Calculated results with some random noise added

Q: What does approximate r2SCAN give for diffusion of the B(Al)-V(Al) complex in AlN (q=-3)?
A: The migration energy in the (0 0 1) plane is 2.11 eV.

Q: What does approximate HSE06 give for diffusion of the In(Al)-V(Al) complex in Al2O3 (R-3c) (corundum, q=-3)?
A: The migration barrier in all three dimensions is 2.5 eV.

Task: estimate the approximate r2SCAN result for interstitial Ni (Ni(i)) diffusion in Al5Y3O12 (Ia-3d) (garnet, q=+2, unpaired electrons: 2).
Answer: migration barrier in all three dimensions 0.39 eV

Task: estimate the approximate HSE06 result for Pd migration by the interstitial mechanism in MgO (Fm-3m) (rock-salt, charge 0).
Answer: migration barrier in all three dimensions 0.8 eV

Task: estimate the approximate HSE06 result for interstitial Zr (Zr(i)) diffusion in GaAs (q=+1, unpaired electrons: 3) (remark: If the spin changes on the way, to 1 unpaired electrons, the barrier in r2SCAN could be as low as 1.26 eV).
Answer: migration barrier in all three dimensions 2.5 eV

Q: What does approximate r2SCAN give for interstitial Pt (Pt(i)) diffusion in GeO2 (P42/mnm) (rutile, q=+2)?
A: The migration barrier height along [0 0 1] is 1.64 eV.

Task: estimate the approximate HSE06 result for diffusion of the Sb(Si)-V(Si) complex in SiC (F-43m) (3C, q=+1, unpaired electrons: 2).
Answer: migration barrier in all three dimensions 6.07 eV

Q: What does approximate HSE06 give for interstitial Ru (Ru(i)) diffusion in SnO2 (P42/mnm) (rutile, q=+3, unpaired electrons: 1) (remark: r2SCAN's barrier changed by -0.32 eV from the smaller supercell to the larger, so it may not be converged in the cell's size; If the spin changes on the way, to 3 unpaired electrons, the barrier in r2SCAN could be as low as 1.95 eV; If the spin changes on the way, to 3 unpaired electrons, the barrier in HSE06 could be as low as 2.03 eV)?
A: The migration barrier height along [1 -1 0] is 2.69 eV.